Estimates for ideal, clean interfaces

Fd-3m HfMo2(110) on Ama2 Sr2SnS4(100)
functional: surrogate r2SCAN+rVV10
remark: this method failed a lab check: work of separation
interface separation energy: 2.45 J/m^2

I4/mmm Ba2ZrO4(001) on P63/mmc K3As(0001)
functional: surrogate r2SCAN+rVV10
interface separation energy: 0.4 J/m^2

P21/m Ir4Si5(001) on Fm-3m PtIn2(111)
functional: surrogate r2SCAN+rVV10
interface separation energy: 2.01 J/m^2

Pt(001)/Ti5Si3(10−10)
functional: surrogate r2SCAN+rVV10
remark: this method has passed no lab check, and failed one on pairs that react
work of interfacial separation per unit area: 5.48 J/m^2